Surrogate-model predictions

According to ML-r2SCAN+rVV10, Fm-3m YP(100) on top of P6_3/mmc Ru2B3(10-12) has a work of separation of 2.24 J m-2.

According to ML-r2SCAN+rVV10, Fm-3m Co2FeAl(100) on I-4 Cu2ZnSnSe4(100) (remark: this method failed a lab check: work of separation) has a work of separation of 2.52 J m-2.

At the ML-r2SCAN+rVV10 level, Fd-3m LiZn(110) on top of Pnma BaCeO3(001) (remark: this method failed a lab check: work of separation) shows a work of separation of 1.48 J m-2.

At the ML-r2SCAN+rVV10 level, P-31c Ti3O(10-10) on top of Im-3m Na(110) shows a work of separation of 1.04 J m-2.